Estimates for ideal, clean interfaces

We ran ML-estimated r2SCAN+rVV10 on cubic CaSe(100) deposited on rhombohedral CsICl₂(11-20) and found that its W_sep is 0.3 J m-2.